Values estimated by a neural network (not simulated directly)

Calculations on GdF3 in P63/m with ML-DFT (r2SCAN) yield a bulk modulus B_0 of 99 GPa.

With ML-DFT (r2SCAN), we obtain for GdRh2B2C in I4/mmm a ΔE_f of -0.65 eV per atom.

Calculations on a V_Sc center in InSc3O6 (indium scandium oxide) in P-1, #2 with an ML model of the study of a defect (r2SCAN, against HSE06's band edges, with one trapped carrier's self-interaction removed) (remark: further charges may be stable) yield a defect formation enthalpy at mid-gap E_F under the growth conditions most favourable to the defect of 2.65 eV.

Calculations on As7RhO12(110) surface in P-1, #2 with an ML model of the study of adsorption in HSE06+D4 (starting from r2SCAN+rVV10's structures) yield an E_ads of CO (HSE06+D4) of -1.45 eV.